Approximate values: calculated results with some random noise added.

Result for a β-Co(111)/orthorhombic strontium zinc oxide (001) Schottky contact (remark: this method failed a lab check: a barrier's change between two metals on one substrate), approximate r2SCAN+rVV10 with HSE06 band edges level, electron barrier: about 0.98 eV.
What does approximate r2SCAN+rVV10 with HSE06 band edges give for the electron barrier of a fcc copper(110)/cubic zirconia(110) Schottky contact (remark: this method failed a lab check: a barrier's change between two metals on one substrate)? 1.44 eV.
For a system consisting of Yb3Ge5 on a germanium(110) substrate, the approximate r2SCAN with HSE06 band edges electron barrier is 0.53 eV.
Based on approximate r2SCAN with hybrid band edges, the electron barrier for the amorphous Ga0.6Ca0.4O1.11N0.12–gallium nitride interface (remark: a learned potential made the glass; this method failed a lab check: barrier for electrons) is estimated at 0.30 eV.
In the case of Aem2 Ta3S2(010) on F-43m BN(110) (remark: this method failed a lab check: a barrier's change between two metals on one substrate), the electron barrier from approximate r2SCAN+rVV10 with HSE06 band edges is 2.9 eV.
The value we adopt for the approximate r2SCAN+rVV10 with HSE06 band edges electron barrier of a hexagonal Ta4AlC3(0001)/tetragonal barium trisulfide (100) Schottky contact (remark: this method failed a lab check: a barrier's change between two metals on one substrate) is about 1.81 eV.
Approximate r2SCAN with HSE06 band edges predicts the electron barrier for PdCu3 on a beryllium telluride (001) substrate (remark: this method failed its lab check) to be about 2.1 eV.
According to approximate r2SCAN+rVV10 with HSE06 band edges, the electron barrier for the rhodium ditelluride/ML indium monoselenide junction (remark: this method failed a lab check: a barrier's change between two contacts, against spectra) equals about 1.25 eV.
Based on approximate r2SCAN+rVV10 with HSE06 band edges, the electron barrier for a D8m pentatungsten trisilicide (101)/tetragonal nickel fluoride (101) Schottky contact (remark: this method failed a lab check: a barrier's change between two metals on one substrate) is estimated at 2.33 eV.
At the approximate r2SCAN with HSE06 band edges level, the electron barrier for ScPt on Ge(110) (remark: this method failed its lab check) is 0.39 eV.
Question: For ScNiSi on a diamond(100) substrate (remark: this method failed its lab check), what is the electron barrier in approximate r2SCAN with HSE06 band edges? Answer: 3.4 eV.
If approximate r2SCAN with HSE06 band edges is used for LaZn on a diamond(100) substrate (remark: this method failed its lab check), the resulting electron barrier is about 4.90 eV.
The approximate r2SCAN with HSE06 band edges functional places the electron barrier for scandium monogermanide on an InGaAs2(110) substrate (remark: this method failed its lab check) at -0.24 eV.
Our approximate r2SCAN+rVV10 with HSE06 band edges estimate of the electron barrier for a fcc copper(111)/cubic carbon(111) Schottky contact (remark: this method failed a lab check: a barrier's change between two metals on one substrate) is 4.3 eV.
What does approximate r2SCAN with HSE06 band edges give for the electron barrier of TiSb2 on ZnO(10-10) (remark: this method failed its lab check)? about -0.38 eV.
